Machine-learning estimates for possibly hypothetical materials (not first-principles results)

Calculations on glassy B₀.₃₇Ca₀.₃₄Sn₀.₂₉O₁.₄₈ with ML-r2SCAN+rVV10 (remark: a learned potential made the glass) yield a density (d) of 4.0 g/cm³.

With ML-r2SCAN+rVV10, we obtain for glassy Al₀.₅₄Ta₀.₂₆P₀.₂O₁.₉₆ (remark: a learned potential made the glass) a density (d) of 4.4 g/cm³.

With ML-r2SCAN+rVV10, we obtain for glassy In₀.₈₁Hf₀.₁₄Al₀.₀₅Ox (remark: a learned potential made the glass) a density (d) of 7.1 g/cm³.

Calculations on amorphous Co73Al14Fe13 with ML-r²SCAN (remark: a learned potential made the glass) yield a density (d) of 7.8 g/cm³.

Calculations on amorphous Zr87Mg13 oxide with ML-r2SCAN+rVV10 (remark: a learned potential made the glass) yield a density (d) of 5.3 g/cm³.

Calculations on glassy silicon barium aluminum oxynitride (Si₀.₆₃Ba₀.₂₁Al₀.₁₆O₁.₀₀₂N₀.₄₇₂) with ML-r2SCAN+rVV10 (remark: a learned potential made the glass) yield a density (d) of 3.5 g/cm³.

With ML-r2SCAN+rVV10, we obtain for glassy HfSiTiOx (Hf:Si:Ti = 56:39:5) (remark: a learned potential made the glass) a density (d) of 6.2 g/cm³.

Calculations on amorphous Fe77La23 with ML-r²SCAN (remark: a learned potential made the glass) yield a density (d) of 7.0 g/cm³.

With ML-r2SCAN+rVV10, we obtain for amorphous Zn48Mg38W8Ga6 oxide (remark: a learned potential made the glass) a density (d) of 5.0 g/cm³.

With ML-r2SCAN+rVV10, we obtain for amorphous Ge13Si87 (remark: a learned potential made the glass) a density (d) of 3.9 g/cm³.

Calculations on glassy aluminum hafnium oxynitride (Al₀.₇₅Hf₀.₂₅O₁.₀₀₈N₀.₄₁₂) with ML-r2SCAN+rVV10 (remark: a learned potential made the glass) yield a density (d) of 5.2 g/cm³.

Calculations on glassy In₀.₉₇Hf₀.₀₃Ox with ML-r2SCAN+rVV10 (remark: a learned potential made the glass) yield a density (d) of 7.0 g/cm³.

With ML-r2SCAN+rVV10, we obtain for glassy Hf₀.₅₈Al₀.₂₇Si₀.₁₅O₁.₈₆ (remark: a learned potential made the glass) a density (d) of 7.0 g/cm³.

With ML-r²SCAN, we obtain for amorphous W58Ni16Nb13Mo13 (remark: a learned potential made the glass) a density (d) of 15.0 g/cm³.

With ML-r2SCAN+rVV10, we obtain for glassy hafnium lanthanum oxynitride (Hf₀.₉₁La₀.₀₉O₁.₀₆N₀.₅₉₆) (remark: a learned potential made the glass) a density (d) of 9.6 g/cm³.

Calculations on amorphous Ge10Si15Se64Te11 with ML-r2SCAN+rVV10 (remark: a learned potential made the glass) yield a density (d) of 4.0 g/cm³.